According to ML-r2SCAN and r2SCAN+rVV10, AgTlSSe (space group #5) has an εs of 16.6.

According to ML-HSE06+D3, In3Al8BP12 (space group #1) has an εs of 10.2.

At the ML-r2SCAN+U and HSE06 level, BiIn2CrO6 (space group #146) shows an εs of 22.8.

According to ML-r2SCAN and HSE06, Ac3Fe5C3O15 (space group #53) has an εs of 15.3.